Compound  Functional  Remark  Ideal work of separation (W_sep) [J/m^2]
Nb(110) on VC(110) (rock salt structure)  ML-r²SCAN+rVV10  this method failed a lab check  5.5